formula & symmetry & functional & electronic permittivity \\
\hline
trigonal ZnPdTeO$_{6}$ & P$\bar{3}$1c & ML-DFT-HSE06 & 5.23 \\